Neural-network predictions for materials that may not exist:

compound, symmetry, system, functional, result
Sm2O2(CO3), Pbcn, -, ML-r2SCAN, bulk modulus B0 127 GPa
Al(111) on LiNbO3(11−20) (lithium niobate structure), -, -, ML-r²SCAN+rVV10 with HSE06 band edges, Schottky barrier to the conduction band 0.59 eV
K2LiPaS4, P2/m, (111) surface, ML-r²SCAN+rVV10, surface energy γ 0.42 J/m2
BeZnSi2As4, Pc, -, ML-DD-RSH-CAM with spin-orbit coupling, predicted E_gap 1.62 eV
SrAl9ZrO15(BO3), P6_3/m, "neutral V_O, O-rich", ML-r2SCAN, ΔEf 6.84 eV
Mg2ZrCu, P4mm, -, ML-r2SCAN, enthalpy of formation -0.04 eV per atom
LiGeP, P63mc, -, ML-r²SCAN+rVV10, predicted E_gap 0.48 eV
HgPtO3F6, Pm, -, ML-r²SCAN+rVV10, electron effective mass m* 6.7 m_0